Predictions of a model fitted to DFT (not first-principles results):

compound	symmetry	system	theory	result
RbUO$_{3}$Cl	P2$_{1}$/m	-	ML-r²SCAN	ω$_{LO}$,max at Γ 912 cm-1
Mg$_{6}$SnAu$_{2}$	P-3m1	-	ML-r²SCAN	ρλ 14.7 ×10⁻¹⁶ Ω m²
Ca$_{3}$Th$_{3}$Sc$_{2}$Ni$_{4}$P$_{7}$	P-43m	-	ML-r²SCAN	N(E$_{F}$) 0.412 per eV per atom
K$_{2}$PuOs$_{3}$O$_{12}$	Pm	-	ML-r²SCAN	maximum local magnetic moment 2.78 μB
Pt$_{4}$Si	P312	-	ML-r²SCAN	elastic stiffness C11 309 GPa
Mg$_{5}$Si$_{3}$O$_{12}$	Cc	-	ML-r2SCAN+U and HSE06	highest longitudinal piezoelectric charge constant d 3.3 pC/N
Ta$_{3}$N$_{5}$ (001) [Cmcm] on an In$_{2}$S$_{3}$ (001) [I4$_{1}$/amd] substrate	-	-	ML-r2SCAN+rVV10 with HSE06 band edges	ΔE$_{c}$ (Ta$_{3}$N$_{5}$ relative to In$_{2}$S$_{3}$) 0.82 eV
Rb$_{2}$Bi$_{2}$PuS$_{6}$	C2/m	-	ML-r2SCAN+rVV10	magnetic moment 0.000 μ_B/atom
Cd$_{2}$InSn	P4/mmm	-	ML-r²SCAN	crystal density 7.67 g/cc
NaTaN2	P41212	(100) surface, from the bulk band edges	ML-HSE06	electron affinity (EA) 1.32 eV
InOCl	P4/nmm	absolute temperature 300 K	ML-r²SCAN	lattice thermal diffusivity (D$_{lat}$) 2.52 mm²/s
Y$_{5}$GePd$_{4}$Pt$_{2}$	Fm-3m	-	ML-r²SCAN	D(E$_{F}$) with spin-orbit interaction 0.457 per eV per atom
Eu$_{23}$GdCu$_{7}$LiO$_{48}$	Cm	-	ML-r2SCAN+U	crystal density 7.72 g/cc
La$_{2}$Ni$_{4}$IrSb$_{3}$	P-4m2	-	ML-r²SCAN	CIELAB lightness 74.2
Ca$_{3}$Ga$_{2}$Ge$_{4}$	Pbcn	-	ML-r²SCAN	B 54 GPa
W$_{5}$Ru$_{6}$Ir	Immm	-	ML-r²SCAN	intensity reflection coefficient at 650 nm 63.8 %
K$_{2}$SrPaSe$_{4}$	P2/m	absolute temperature 300 K	ML-r2SCAN+rVV10	phonon frequency at which cumulative κ$_{lat}$ reaches 90% of the total 108 cm-1
Ti$_{4}$AgPt$_{3}$	I4/mmm	-	ML-r²SCAN	Im ε$_{inter}$ at ħω = 0.75 eV 47.5
ordered Ba$_{0.25}$Sr$_{0.75}$Tc	P4/mmm	-	ML-r²SCAN	elastic stiffness C13 13 GPa
Cu$_{2}$HfO$_{4}$	P4$_{3}$22	-	ML-r²SCAN	largest energy harvesting figure of merit e$_{31}$,f²/ε 0.10 GPa
Ag$_{2}$Ir$_{2}$TiS$_{6}$	C2/m	-	ML-r²SCAN	predicted V(∂E$_{g}$^dir/∂V) 1.03 eV
Pt$_{3}$Mn$_{4}$Sn	Pmma	-	ML-r²SCAN	spin polarization of the current 21 %
K$_{2}$LiBe$_{2}$F$_{7}$	P-1	-	ML-r²SCAN	effective hole mass along the crystallographic c axis 15.1 m₀
CrF$_{2}$	P4$_{1}$2$_{1}$2	-	ML-r²SCAN	magnetic moment 0.588 μ_B/atom